The numbers that follow are not calculations or measurements: all are machine-learned estimates of what the specified method would give. Some random noise has been added.

For a system consisting of Au(111) bonded to LiNbO₃(11-20) (lithium niobate structure) with 9.8 S atoms per square nanometre in between (remark: this method failed a lab check: a work of adhesion's change between two substrates), the estimated r2SCAN+rVV10 relaxed work of adhesion is 0.68 J m⁻².
For the Li_i–Au_i pair in gallium antimonide, the estimated HSE06 pair binding energy (positive if bound) for neutral pair from neutral constituents is 0.92 eV.
Density functional theory with estimated r2SCAN puts the relaxed work of adhesion for the Cu(111)/HfSiO₄(100) (zircon structure) stack with 6.4 Ti atoms per square nanometre between the layers (remark: not checked against measurements) at 1.4 J m⁻².
In this work, the interface segregation energy (lowest-energy interface site minus semiconductor bulk site) for substitutional Bi on the Si site at the Si(111) face beneath a layer of ReSi (remark: an idealized interface) at the estimated r2SCAN level is -1.08 eV.
In this work, the segregation energy (dopant energy at the best interface site minus that inside the semiconductor) for interstitial Cu at the interface of Si(110) with an overlayer of Ag (fcc) (remark: an idealized interface) at the estimated r2SCAN level is -1.4 eV.
Estimated HSE06 puts the total association energy (energy released when the vacancy and all dopants come together, all species neutral) for a cluster of four P substituted next to a vacancy in diamond-cubic germanium (No. 227) at 5.50 eV.
For the binding energy (neutral pair from neutral constituents, energy cost of separating the pair) for a substitutional rhenium dopant complexed with a gold interstitial defect in Si (silicon), the estimated HSE06 value is about 1.16 eV.
Question: For a nearest-neighbor Pt$_\text{i}$–V$_\text{O}$ pair in zinc(II) oxide, what is the E$_{bind}$ for neutral pair from neutral constituents (positive if bound) in estimated HSE06? Answer: 2.7 eV.
Note that the estimated r2SCAN minimum segregation energy (interface minus semiconductor interior, at the most favourable site) for interstitial Zn at the interface that Ge(001) forms with alpha-FeSi₂ (tetragonal) (remark: an idealized interface) is -2.56 eV.
Estimated work of separation (relaxed separated slabs minus the joined interface, per unit area, with the impurity on its preferred side) for Ni(111) bonded to ZnAl₂O₄(001) (spinel structure) with 1/2 ML of Ti in between (remark: not checked against measurements) (estimated r2SCAN): 2.1 J m⁻².
Turning to La on Zn's site next to interstitial B in ZnTe (F-43m), the estimated HSE06 Eb (neutral pair from neutral constituents, energy cost of separating the pair) amounts to 1.36 eV.
The estimated HSE06 value of the E_bind (neutral defects, isolated defects minus complex) for the V_Be-O_i complex in bromellite (BeO) is 4.33 eV.
